Machine-learning estimates, not calculations

ML-predicted r²SCAN+rVV10 run on cubic Laves phase NdMg2 (111)/tetragonal FeNi (001) stack finished: W_sep = 2.95 J/m^2
ML-predicted r²SCAN+rVV10 run on hexagonal HfB2 (10-11)/cubic ScSe (100) stack finished: W_sep = 1.64 J/m^2
ML-predicted r²SCAN+rVV10 run on tetragonal CoPt (100)/tetragonal Ta2Si (211) stack finished: W_sep = 4.67 J/m^2
ML-predicted r²SCAN+rVV10 run on Pnma Sb2Se3(101) on Pnma CaSnO3(001) finished: W_sep = 0.57 J/m^2
ML-predicted r²SCAN+rVV10 run on tetragonal NbP (001)/CaF2-type NiSi2 (111) stack finished: W_sep = 4.06 J/m^2
ML-predicted r²SCAN+rVV10 run on P63/mcm Nb5N6(0001) on P63/mmc Zr3Al3C5(0001) finished: W_sep = 2.43 J/m^2
ML-predicted r²SCAN+rVV10 run on InSe (0001) [P6_3/mmc]/trigonal CaMg2Sb2 (0001) stack finished: W_sep = 0.32 J/m^2
ML-predicted r²SCAN+rVV10 run on hexagonal Ru (0001)/tetragonal CdAs2 (100) stack (remark: this method failed a lab check: work of separation) finished: W_sep = 2.21 J/m^2
ML-predicted r²SCAN+rVV10 run on hexagonal Ti2AlC (0001)/cubic AlAs (110) stack (remark: this method failed a lab check: work of separation) finished: W_sep = 2.86 J/m^2
ML-predicted r²SCAN+rVV10 run on hexagonal SrPd5 (10-10)/orthorhombic CoGe2 (110) stack finished: W_sep = 3.67 J/m^2
ML-predicted r²SCAN+rVV10 run on Fd-3m SrPd2(100) on R-3m CuRhO2(11-20) (remark: this method failed a lab check: work of separation) finished: W_sep = 2.88 J/m^2
ML-predicted r²SCAN+rVV10 run on hexagonal La (0001)/tetragonal CuMnAs (100) stack finished: W_sep = 2.55 J/m^2
ML-predicted r²SCAN+rVV10 run on MgCu2-type ScNi2 (100)/hexagonal WN (0001) stack finished: W_sep = 5.02 J/m^2
ML-predicted r²SCAN+rVV10 run on hexagonal LaGa2 (10-11)/cubic BaSnO3 (110) stack (remark: this method failed a lab check: work of separation) finished: W_sep = 2.21 J/m^2
ML-predicted r²SCAN+rVV10 run on F-43m GaSb(100) on Ibam SiSe2(010) finished: W_sep = 0.4 J/m^2
ML-predicted r²SCAN+rVV10 run on tetragonal Mo5Si3 (101)/rhombohedral ZnPtF6 (01-12) stack (remark: this method failed a lab check: work of separation) finished: W_sep = 3.1 J/m^2
ML-predicted r²SCAN+rVV10 run on cubic C (100)/rhombohedral InBO3 (10-14) stack finished: W_sep = 1.9 J/m^2
ML-predicted r²SCAN+rVV10 run on chalcopyrite CuAlTe2 (001)/cubic InAs (100) stack finished: W_sep = 1.78 J/m^2
ML-predicted r²SCAN+rVV10 run on rutile-type IrO2 (101)/cubic HfRu (110) stack finished: W_sep = 4.6 J/m^2
ML-predicted r²SCAN+rVV10 run on La(001) on CaZrO3(001) (orthorhombic perovskite structure) (remark: this method failed a lab check: a work of adhesion's change between two substrates) finished: W_sep = 1.37 J/m^2
ML-predicted r²SCAN+rVV10 run on rutile-type IrO2 (100)/orthorhombic AlTaO4 (010) stack (remark: this method failed a lab check: work of separation) finished: W_sep = 1.51 J/m^2
ML-predicted r²SCAN+rVV10 run on Fm-3m PaN(111) on P-3m1 SiTe2(0001) finished: W_sep = 2.52 J/m^2
ML-predicted r²SCAN+rVV10 run on hexagonal Sc5Ge3 (10-10)/trigonal La2O2S (01-11) stack (remark: this method failed a lab check: work of separation) finished: W_sep = 1.55 J/m^2
ML-predicted r²SCAN+rVV10 run on tetragonal RbAlF4 (001)/cubic Lu2Ti2O7 (100) stack finished: W_sep = 0.22 J/m^2
ML-predicted r²SCAN+rVV10 run on cubic SiGe (110)/rhombohedral KYS2 (10-14) stack finished: W_sep = 0.66 J/m^2
ML-predicted r²SCAN+rVV10 run on tetragonal AcOCl (001)/orthorhombic SrH2 (011) stack finished: W_sep = 0.37 J/m^2
ML-predicted r²SCAN+rVV10 run on orthorhombic PtSi (101)/hexagonal WC (10-11) stack finished: W_sep = 3.4 J/m^2
ML-predicted r²SCAN+rVV10 run on P63/mmc Ti(10-11) on Fm-3m TaN(100) finished: W_sep = 3.81 J/m^2
ML-predicted r²SCAN+rVV10 run on R32 Ni3S2(10-11) on Fm-3m Al(110) finished: W_sep = 1.91 J/m^2
ML-predicted r²SCAN+rVV10 run on TiN(001) on MoSi2(101) (molybdenum disilicide structure) (remark: this method has passed no lab check, and failed one on pairs that react) finished: W_sep = 1.89 J/m^2
ML-predicted r²SCAN+rVV10 run on I-42m Cu2HgGeS4(001) on P-43m Cu3TaSe4(110) finished: W_sep = 0.55 J/m^2
ML-predicted r²SCAN+rVV10 run on cubic ScN (100)/orthorhombic Sb2Se3 (100) stack finished: W_sep = 0.45 J/m^2